Calculated results with some random noise added

{"compound": "monoclinic HfO2", "space_group": "P2_1/c", "system": "tungsten substitutional on hafnium next to a carbon substitutional on oxygen", "method": "approximate HSE06", "remark": "C_O–W_Hf can rearrange into a lower defect", "(1-/2-) defect level below the bottom of the conduction band [eV]": 0.93}